Machine-learning estimates, not calculations

When Ti on Ga's site next to interstitial Mn in beta-Ga2O3 (C2/m) is calculated with surrogate HSE06, the binding energy E_b for (Ti_Ga–Mnᵢ)⁰ formed from Ti_Ga⁰ + Mnᵢ⁰ (energy released on pairing) is 0.2 eV.
We ran surrogate r2SCAN on Taᵢ migration in Si (+2 charge state) and found that its migration barrier is 2.36 eV.
When Mg on Zr's site next to interstitial vanadium (V, which isn't a vacancy) in monoclinic ZrO2 (P21/c) is calculated with ML-predicted HSE06, the binding energy E_b for (Mg_Zr–vanadiumᵢ)²⁻ formed from Mg_Zr²⁻ + vanadiumᵢ⁰ (energy released on pairing) is 0.54 eV.
When K on Hf's site next to Lu on Hf's site in monoclinic HfO2 (P21/c) is calculated with estimated HSE06, the binding energy E_b for (K_Hf–Lu_Hf)⁰ formed from K_Hf⁺ + Lu_Hf⁻ (energy released on pairing) is 0.5 eV.
When a C atom occupying an Al lattice site adjacent to a vanadium interstitial defect in alpha-Al₂O₃ (#167) is calculated with ML-estimated HSE06 (remark: shallow levels aren't counted), the (+/2+) CTL above the VBM is 3.76 eV.
When a Mg atom occupying a Ga lattice site adjacent to a W atom occupying a Ga lattice site in GaN is calculated with ML-HSE06, the binding energy E_b for (Mg_Ga–W_Ga)⁺ formed from Mg_Ga⁻ + W_Ga²⁺ (energy released on pairing) is 0.99 eV.
When a Bi atom occupying a C lattice site adjacent to a Cu atom occupying a Si lattice site in 4H-SiC (#186) is calculated with ML-estimated HSE06 (remark: shallow levels aren't counted), the (-/0) CTL above the VBM is 1.59 eV.